Machine-learning estimates, not calculations

monoclinic HfO2 (P21/c), interstitial Li next to interstitial N
functional: ML-predicted DFT-HSE06
E_bind for Li_i^{•} + N_i^{•••} ⇌ (Li_i–N_i)^{••••} (positive means attraction): -0.15 eV

A-lanthanum sesquioxide, defect pair of a substitutional Mg impurity at the La site and vanadium in an interstitial position
functional: estimated DFT-HSE06
E_bind for neutral pair from neutral constituents (positive means attraction): 4.12 eV

HfZrO4 (Pc), Ge on Zr's site next to La on Hf's site, an ordered alloy
functional: ML-predicted DFT-HSE06
E_bind for Ge_Zr^{×} + La_Hf′ ⇌ (Ge_Zr–La_Hf)′ (positive means attraction): 0.42 eV

elemental silicon, P-Si pair (P_Si–Si_i)
functional: ML-DFT-HSE06
remark: shallow levels aren't counted
(+/0) donor level above the valence band: 0.44 eV

monoclinic ZrO2 (P21/c), N on O's site next to P on O's site
functional: ML-predicted DFT-HSE06
E_bind for N_O′ + P_O^{•••••} ⇌ (N_O–P_O)^{••••} (positive means attraction): 2.98 eV

Al2O3 (R-3c), Te migration by the vacancy mechanism, corundum, on O's site, paired with a vacancy of O, charge +2
functional: surrogate DFT-r2SCAN
migration barrier: 3.41 eV

aluminium nitride, O-C pair (O_N–C_i)
functional: ML-predicted DFT-HSE06
E_bind for O_N^{•} + C_i^{×} ⇌ (O_N–C_i)^{•} (positive means attraction): 0.57 eV

β-trisilicon tetranitride, As-Mg pair (As_N–Mg_Si)
functional: ML-estimated DFT-HSE06
remark: shallow levels aren't counted
(0/-) acceptor level above the valence band: 2.18 eV